| compound | space group | functional | rms electron group velocity at E$_{F}$ [×10⁵ m/s] |
|---|---|---|---|
| NiV$_{3}$Nb$_{2}$ | R$\bar{3}$m | ML-DFT-r2SCAN | 2.52 |